Rough figures, taken from calculations and perturbed at random.

Approximate HSE06+SOC conduction band lineup (In₀.₂₅Ga₀.₇₅As₀.₇₅P₀.₂₅ measured from In₀.₅₆₂₅Al₀.₄₃₇₅As₀.₄₃₇₅P₀.₅₆₂₅) for the In₀.₅₆₂₅Al₀.₄₃₇₅As₀.₄₃₇₅P₀.₅₆₂₅–In₀.₂₅Ga₀.₇₅As₀.₇₅P₀.₂₅ heterointerface on GaAs(001): -0.30 eV.
Note on the Si–SiGe (Ge content 75%) heterointerface on Ge(110): conduction band lineup (Si₀.₂₅Ge₀.₇₅ measured from Si) with approximate HSE06+SOC is about 0.5 eV.
What does approximate HSE06+SOC give for the conduction band lineup (Hg₀.₁₂₅Zn₀.₈₇₅Se measured from ZnSe) of ZnSe/Hg0.125Zn0.875Se on ZnSe(110)? about -0.23 eV.
If approximate HSE06+SOC is used for the InAsP (P content 31.25%)–InAs heterointerface on AlSb(001), the resulting conduction band lineup (InAs measured from InAs₀.₆₈₇₅P₀.₃₁₂₅) is about 0.23 eV.
As for the AlAsP (P content 43.75%)–AlP heterointerface on In₀.₁₂₅Al₀.₈₇₅P(001), the conduction band lineup (AlP measured from AlAs₀.₅₆₂₅P₀.₄₃₇₅) with approximate HSE06+SOC comes out at -0.26 eV.
For a system consisting of the Al₀.₆₈₇₅Ga₀.₃₁₂₅As₀.₅Sb₀.₅–AlAsSb (Sb content 43.75%) heterointerface on InP(001), the approximate HSE06+SOC conduction band lineup (AlAs₀.₅₆₂₅Sb₀.₄₃₇₅ measured from Al₀.₆₈₇₅Ga₀.₃₁₂₅As₀.₅Sb₀.₅) is about -0.33 eV.
With the approximate HSE06+SOC functional, the conduction band lineup (InAs₀.₄₃₇₅Sb₀.₅₆₂₅ measured from In₀.₈₁₂₅Ga₀.₁₈₇₅As) for In0.8125Ga0.1875As/InAs0.4375Sb0.5625 on GaSb(001) (remark: a layer has next to no gap) works out to about 0.1 eV.
The approximate HSE06+SOC result for the conduction band lineup (ZnTe measured from GaAs₀.₂₅Sb₀.₇₅) of GaAs0.25Sb0.75/ZnTe on ZnTe(110) (remark: this method failed a lab check: barrier for electrons) is about 1.0 eV.
According to approximate dielectric-dependent hybrid+SOC, the conduction band lineup (PbSnO₃ measured from LaAl₀.₇₅Y₀.₂₅O₃) for the LaAl₀.₇₅Y₀.₂₅O₃–PbSnO₃ heterointerface on NdScO₃(001) (remark: this method failed a lab check: barrier for electrons) equals -2.6 eV.
Within approximate dielectric-dependent hybrid+SOC, the conduction band lineup (NaNbO₃ measured from KTa₀.₇₅Sb₀.₂₅O₃) for the KTa₀.₇₅Sb₀.₂₅O₃–NaNbO₃ heterointerface on KTa₀.₇₅Sb₀.₂₅O₃(001) (remark: this method failed a lab check: barrier for electrons) comes to -0.37 eV.
If you need the conduction band lineup (CdS₀.₈₇₅Te₀.₁₂₅ measured from ZnTe) for the ZnTe–CdSTe (Te content 12.5%) heterointerface on ZnTe(001), approximate HSE06+SOC gives -1.3 eV.
The approximate HSE06+SOC prediction for the conduction band lineup (GaSb measured from In₀.₁₈₇₅Al₀.₈₁₂₅Sb) of In0.1875Al0.8125Sb/GaSb on GaSb(001) is -0.54 eV.
